Estimates for ideal, clean interfaces

Within ML-estimated r2SCAN+rVV10, ScTaO4 (110) (P2/c) with a Tm (10-10) (P63/mmc) overlayer (remark: this method failed a lab check: work of separation) is found to have an ideal work of separation (W_sep) of 1.97 J m-2. Within ML-estimated r2SCAN+rVV10, MoO2 (101) (P42/mnm) with a Sc2C (0001) (P-3m1) overlayer is found to have an ideal work of separation (W_sep) of 3.99 J m-2. Nb3Si (100) (P42/n) with a HoMg (100) (Pm-3m) overlayer was studied in ML-estimated r2SCAN+rVV10, where its ideal work of separation (W_sep) equals 3.3 J m-2. GaAs (110) (F-43m) with a ThRh3 (110) (Pm-3m) overlayer was studied in ML-estimated r2SCAN+rVV10 (remark: this method failed a lab check: work of separation), where its ideal work of separation (W_sep) equals 3.35 J m-2.